Machine-learning estimates, not calculations

| formula | method | remark | work of separation W_sep [J/m2] |
|---|---|---|---|
| Mo(110)/ScSi(111) interface | estimated r²SCAN+rVV10 | - | 4.18 |
| Cu(110)/hexagonal CdSe(11-20) interface | estimated r²SCAN+rVV10 | this method failed a lab check: work of separation | 1.39 |
| TiS2(0001)/CaS(100) interface | estimated r²SCAN+rVV10 | - | 0.37 |
| RuO2(110)/TaRu(101) interface | estimated r²SCAN+rVV10 | - | 4.32 |
| ZrN(100)/YB6(110) interface | estimated r²SCAN+rVV10 | - | 2.32 |
| RbBr(100)/t-ZrO2(001) interface | estimated r²SCAN+rVV10 | - | 0.42 |
| Y3Ge5(011)/FeNi(100) interface | estimated r²SCAN+rVV10 | - | 3.03 |
| Cu3Al(001)/Pd3Sn(111) interface | estimated r²SCAN+rVV10 | - | 2.94 |
| ThP(100)/NiSb(10-11) interface | estimated r²SCAN+rVV10 | - | 2.21 |
| Pd2B(010)/ZrPtGe(001) interface | estimated r²SCAN+rVV10 | - | 2.9 |
| Fm-3m CoSi2(110) on Fm-3m Yb(100) | estimated r²SCAN+rVV10 | - | 2.78 |
| SiO2(100) [P4_12_12]/SrCl2(110) interface | estimated r²SCAN+rVV10 | - | 1.77 |
| WC(10-10)/ZnTe(100) interface | estimated r²SCAN+rVV10 | this method failed a lab check: work of separation | 0.82 |
| Pd2Si(0001)/YPt2(111) interface | estimated r²SCAN+rVV10 | - | 3.39 |
| Ni3S2(21-31)/CuSe2(010) interface | estimated r²SCAN+rVV10 | - | 0.47 |
| NdPt2(110)/BiGaO3(001) interface | estimated r²SCAN+rVV10 | this method failed a lab check: work of separation | 1.96 |
| F-43m LiZnN(110) on Pnma LaInO3(100) | estimated r²SCAN+rVV10 | - | 1.4 |
| ZnIn2Te4(100)/Cu2CdSiTe4(001) interface | estimated r²SCAN+rVV10 | - | 0.42 |
| RbF(100)/BaH2(100) interface | estimated r²SCAN+rVV10 | - | 0.42 |
| Cr2AlC(0001)/ZnCr2O4(111) interface | estimated r²SCAN+rVV10 | this method failed a lab check: work of separation | 2.55 |
| ZrC(100)/YGe3(010) interface | estimated r²SCAN+rVV10 | - | 1.96 |
| V2AlC(0001)/K2Se3(100) interface | estimated r²SCAN+rVV10 | this method failed a lab check: work of separation | 3.22 |
| Mo3Ge(111)/NaInSe2(01-12) interface | estimated r²SCAN+rVV10 | this method failed a lab check: work of separation | 2.07 |
| CdTe(110)/CdZnTe2(112) [zincblende (110)] interface | estimated r²SCAN+rVV10 | - | 0.81 |